ML-HSE06 with spin-orbit coupling where it matters, averaged at 300 K, over all directions predicts that triclinic Bi8NbSb7O32 in P-1, #2 (carriers: holes) has a ⟨m_h*⟩ (HSE06) of 4.3 m₀.
ML-r²SCAN with hybrid band edges predicts that the amorphous P0.9Sc0.1O2.4/Si interface (remark: a learned potential made the glass; this method failed a lab check) has a conduction band offset (barrier for electrons) of 3.99 eV.
ML-hybrid DFT (HSE06) predicts that monoclinic Y2Mg6Zr2Ti3O19 in P2_1/c, #14 has an estimated VBM–CBM gap of 4.76 eV.
an ML model of a dielectric-dependent hybrid+SOC gives CaSnxTi1−xO3 (x = 0.5)/NaSbO3, (001) orientation, at the in-plane lattice constant of KTa0.5Sb0.5O3 (remark: this method failed a lab check) a valence band offset (first layer relative to the second layer) of 0.29 eV.
ML-hybrid DFT (HSE06) gives a (101)-oriented surface of triclinic Ba9Al12Sn3I10O25 in P-1, #2 (from the bulk band edges) an ionisation energy of 5.68 eV.
ML-DFT (r2SCAN) predicts that rhombohedral Zr4In2CN in R3m, #160 has an estimated VBM–CBM gap of 0.00 eV.
ML-DFT (r2SCAN) predicts that Sc3B3Pt2O2 in Pnnm has a G-modulus of 104 GPa.
ML-r²SCAN+U predicts that orthorhombic KVO(AsO4) in Pna2_1, #33 has an electron band mass of 4.4 m₀.
ML-DFT (r2SCAN) gives a largely disordered Zr3Pt/amorphous Al2O3 gate stack, interfacial oxygen 7 nm⁻² (remark: a learned potential made the glass) an unrelaxed W_ad of 3.00 J/m2.
an ML model of a dielectric-dependent hybrid+SOC gives KTa0.5Sb0.5O3/AgSbO3 on LSAT(001) (remark: this method failed a lab check) a valence band offset (first layer relative to the second layer) of -1.30 eV.
ML-RPBE gives a (001)-oriented surface of tetragonal WGe in I4_1/amd, #141 an adsorption energy of OH calculated with the RPBE functional of -0.04 eV.
ML-hybrid DFT (HSE06) predicts that hexagonal Cs3Y3(BO3)4 in P6_3mc, #186 has an ion-clamped dielectric constant of 2.86.